Calculated results with some random noise added

[approximate HSE06] monoclinic HfO2, interstitial Li beside an In_Hf substitution (remark: some electrons of In_Hf–Li_i(-2) may be the host's own): ε(0/-2) referenced to the valence band edge = 5.79 eV